Estimated by a model fitted to DFT

wurtzite gallium(III) nitride [P63mc], pair made of strontium at the gallium position and carbon at the nitrogen position (Sr_Ga–C_N)
functional: estimated HSE06
remark: shallow levels aren't counted
ε(0/2+) − Ev: 0.83 eV

wurtzite zinc(II) oxide, pair made of manganese at an interstitial site and fluorine at an interstitial site (Mn_i–F_i)
functional: ML-estimated HSE06
remark: shallow levels aren't counted
ε(+/2+) − Ev: 0.83 eV

rutile (titania), pair made of carbon at the titanium position and boron at the titanium position (C_Ti–B_Ti)
functional: ML-estimated HSE06
remark: shallow levels aren't counted
ε(3−/−) − Ev: 3.13 eV

carbon [Fd-3m], pair made of lithium at an interstitial site and a substitutional bismuth atom (Li_i–Bi_C)
functional: ML-HSE06
remark: shallow levels aren't counted
ε(−/0) − Ev: 4.94 eV

4H-silicon carbide [P63mc], pair made of gallium at the carbon position and gallium at the carbon position (Ga_C–Ga_C)
functional: ML-estimated HSE06
remark: shallow levels aren't counted
ε(0/+) − Ev: 0.74 eV

h-boron nitride [P63/mmc], pair made of oxygen at the nitrogen position and manganese at the boron position (O_N–Mn_B)
functional: estimated HSE06
remark: shallow levels aren't counted
ε(2−/−) − Ev: 5.49 eV

low quartz (silicon dioxide), pair made of sodium at an interstitial site and strontium at the silicon position (Na_i–Sr_Si)
functional: surrogate HSE06
remark: shallow levels aren't counted
ε(+/2+) − Ev: 0.38 eV

cubic yttria, pair made of manganese at an interstitial site and a vacant yttrium site (Mn_i–Va_Y)
functional: ML-estimated HSE06
remark: shallow levels aren't counted
ε(−/0) − Ev: 2.74 eV